Neural-network predictions for known or invented materials (not first-principles results).

Calculations on rhombohedral Ga2GeMgN4 (11-20) in R-3, rhombohedral with an ML model of the study of adsorption in HSE06 (starting from r2SCAN's structures) yield an adsorption energy E_ads of S at the HSE06 level of -0.53 eV.
With ML-r2SCAN meta-GGA, we obtain for Hf3Ge2 on Si(111), with segregated Cl an interface energy per unit area of 0.37 J/m².
Calculations on the β-Ga1.25Al0.75O3/β-In0.5Al0.5GaO3 heterojunction, coherently strained to (010)-oriented β-AlGaO3 with an ML model of a dielectric-dependent hybrid+SOC (remark: this method failed a lab check) yield a CBM of β-Al0.5In0.5GaO3 relative to β-Al0.75Ga1.25O3 of -1.02 eV.
Calculations on monoclinic La2Rh2Zn in C2/c, monoclinic with ML-r2SCAN+rVV10 yield an incompressibility of 87 GPa.
With ML-r2SCAN+rVV10, we obtain for monoclinic C4H5N3O2 in P21/c, monoclinic a predicted energy band gap of 3.25 eV.
Calculations on trigonal HfMn8S3Se21Zr7 in P31, trigonal with ML-r2SCAN meta-GGA yield an electronic contribution to the dielectric constant from r2SCAN of 10.3.
With an ML model of the study of a defect (r2SCAN+rVV10, against HSE06's band edges), we obtain for a hydrogen interstitial in monoclinic CaGeTe2 in Pm, monoclinic (remark: further charges may be stable) a defect formation energy for a midgap Fermi level, minimized over the allowed atomic chemical potentials of 1.55 eV.
Calculations on Im-3m Li(110) on Pm-3m K3AuO(110) with ML-r2SCAN+rVV10 (remark: this method failed a lab check) yield a work of separation (WoS) of 0.79 J/m².